Machine-learning estimates, not calculations

{"formula": "P-3m1 PtTe2(0001) on Pm-3n V3Sn(111)", "xc": "estimated r²SCAN+rVV10", "work of separation W_sep [J/m2]": 2.43}
{"formula": "tetragonal VNi3 (112) on cubic Pd (100)", "xc": "estimated r²SCAN+rVV10", "work of separation W_sep [J/m2]": 4.44}
{"formula": "cubic NdSb (100) on monoclinic GdNbO4 (110)", "xc": "estimated r²SCAN+rVV10", "remark": "this method failed a lab check: work of separation", "work of separation W_sep [J/m2]": 1.05}
{"formula": "P6/mmm YB2(11-20) on P31c Si3N4(10-10)", "xc": "estimated r²SCAN+rVV10", "remark": "this method failed a lab check: work of separation", "work of separation W_sep [J/m2]": 2.91}
{"formula": "cubic PrPt2 (110) on tetragonal OsAl2 (101)", "xc": "estimated r²SCAN+rVV10", "remark": "this method failed a lab check: work of separation", "work of separation W_sep [J/m2]": 3.47}
{"formula": "cubic Ba3SnO (100) on orthorhombic Gd3NbO7 (010)", "xc": "estimated r²SCAN+rVV10", "remark": "this method failed a lab check: work of separation", "work of separation W_sep [J/m2]": 1.63}
{"formula": "orthorhombic Cu2SnTe3 (010) on cubic TiRu (100)", "xc": "estimated r²SCAN+rVV10", "work of separation W_sep [J/m2]": 2.63}
{"formula": "orthorhombic BaI2 (001) on trigonal SrGeTeO6 (11-20)", "xc": "estimated r²SCAN+rVV10", "work of separation W_sep [J/m2]": 0.69}
{"formula": "hexagonal KSnAs (10-10) on cubic SrS (100)", "xc": "estimated r²SCAN+rVV10", "work of separation W_sep [J/m2]": 0.51}
{"formula": "Fm-3m TiN(100) on Pm-3m HfIr3(110)", "xc": "estimated r²SCAN+rVV10", "work of separation W_sep [J/m2]": 3.12}
{"formula": "trigonal Ba5Ta4O15 (0001) on rhombohedral CaSnO3 (0001)", "xc": "estimated r²SCAN+rVV10", "work of separation W_sep [J/m2]": 1.91}
{"formula": "P-62m CaP(10-10) on P21/m HfSe3(101)", "xc": "estimated r²SCAN+rVV10", "work of separation W_sep [J/m2]": 1.17}